Rough figures, taken from calculations and perturbed at random

| Compound | Symmetry | System | Functional | Remark | Result |
|---|---|---|---|---|---|
| zinc-blende boron nitride | - | substitutional O on the N site paired with the B vacancy | approximate HSE06 | - | transition level above valence band (-1/-2) 2.68 eV |
| α-quartz SiO2 | P3221 | Hf on Si's site next to N on O's site | approximate HSE06 | the host may rearrange around Hf_Si–N_O(+4); Hf_Si–N_O(+4) may not be converged; Hf_Si–N_O(+3) may not be converged | transition level above valence band (+4/+3) 0.07 eV |
| diamond cubic elemental silicon | - | substitutional Ga paired with a lattice vacancy | approximate HSE06 | - | transition level above valence band (0/-1) 0.95 eV |
| wurtzite gallium(III) nitride | P6<sub>3</sub>mc | substitutional Ge on the Ga site paired with F in an interstitial position | approximate HSE06 | - | transition level above valence band (+2/0) 0.05 eV |
| carbon | Fd-3m | substitutional Sn paired with a native C interstitial | approximate HSE06 | Sn_C–C_i(-1) may not be converged; Sn_C–C_i(-2) may not be converged | transition level above valence band (-1/-2) 5.2 eV |
| monoclinic hafnium dioxide | - | substitutional Ca on the Hf site paired with the O vacancy | approximate HSE06 | at or just beyond a band edge in HSE06 | transition level above valence band (-2/-3) 6.48 eV |
| corundum (aluminium oxide) | - | substitutional Cl on the O site paired with substitutional N on the O site | approximate HSE06 | - | transition level above valence band (+1/0) 1.94 eV |
| rock-salt magnesia | - | substitutional Ti on the Mg site paired with the O vacancy | approximate HSE06 | Ti_Mg–v_O(+4) may not be converged | transition level above valence band (+4/+3) 1.63 eV |